Properties predicted by machine learning for real and hypothetical materials (not simulated directly).

Q: What does ML-HSEsol give for VBPbSO₇ (space group Ia-3) (remark: without LO-TO splitting)?
A: The highest phonon wavenumber at q = 0 (without LO–TO splitting) is 1306 1/cm.

Task: estimate the ML-r²SCAN+U result for Bi₂ZnO₄ (space group P2₁/c) (remark: without LO-TO splitting).
Answer: highest phonon wavenumber at q = 0 (without LO–TO splitting) 623 1/cm

Q: What does ML-r²SCAN give for NbV2C (space group Cmcm) (remark: without LO-TO splitting)?
A: The highest phonon wavenumber at q = 0 (without LO–TO splitting) is 623 1/cm.

Task: estimate the ML-r²SCAN+rVV10 result for Cs₂LiGaAs₂ (space group Ibam) (remark: without LO-TO splitting).
Answer: highest phonon wavenumber at q = 0 (without LO–TO splitting) 293 1/cm

Q: What does ML-r²SCAN+U give for CuTi₁₆V₇O₄₀ (space group P-1) (remark: without LO-TO splitting)?
A: The highest phonon wavenumber at q = 0 (without LO–TO splitting) is 736 1/cm.

Q: What does ML-r²SCAN give for Hf2Zr7ScAl2 (space group Immm) (remark: without LO-TO splitting)?
A: The highest phonon wavenumber at q = 0 (without LO–TO splitting) is 271 1/cm.

Task: estimate the ML-r²SCAN result for SrAlGeH (space group P3m1) (remark: without LO-TO splitting).
Answer: highest phonon wavenumber at q = 0 (without LO–TO splitting) 1331 1/cm

Q: What does ML-r²SCAN give for Mg₂Ga₂O₇ (space group Imma) (remark: without LO-TO splitting)?
A: The highest phonon wavenumber at q = 0 (without LO–TO splitting) is 976 1/cm.

Task: estimate the ML-HSEsol result for MgBeTe₂ (space group I-42d) (remark: without LO-TO splitting).
Answer: highest phonon wavenumber at q = 0 (without LO–TO splitting) 452 1/cm

Q: What does ML-r²SCAN give for Na₆Tl₄Sn₃Pd₃Se₁₈ (space group P-1) (remark: without LO-TO splitting)?
A: The highest phonon wavenumber at q = 0 (without LO–TO splitting) is 263 1/cm.

Q: What does ML-r²SCAN give for BaAuF₅ (space group P-1) (remark: without LO-TO splitting)?
A: The highest phonon wavenumber at q = 0 (without LO–TO splitting) is 583 1/cm.

Q: What does ML-r²SCAN+rVV10 give for HgMgTe2 (space group I-42d) (remark: without LO-TO splitting)?
A: The highest phonon wavenumber at q = 0 (without LO–TO splitting) is 261 1/cm.